Approximate values: calculated results with some random noise added.

The short answer is that the approximate r2SCAN (Ansatz, on a learned potential's structure, mesh ang: 32) grain boundary segregation energy per defect for a Σ = 5 (310) molybdenum grain boundary modeled in a 2-fold cell with oxygen segregated to the spacious substitutional site is about -1.37 eV.
Approximate r2SCAN (Ansatz, on VASP's structure, k points: 4) | As for Si in plane 2 (site 2, with 1 Co and 4 Si as neighbours) at a contact of amorphous Co0.50Si0.50 on Si, sample 1 | segregation energy E_seg from the bulk | about -0.62 eV
This section concerns Se in place of Ge or Si at the interface of Ge on Si(111) (1.95×10¹⁴ per cm²), whose energy with respect to the main interfacial site when replacing Si in the silicon interior in approximate r2SCAN is about -0.01 eV.
For GeI2 on BiTeBr (remark: this method failed a lab check: barrier for holes), we find the approximate r2SCAN+rVV10 with HSE06 band edges VBO (bottom layer − the top layer) to be -0.8 eV.
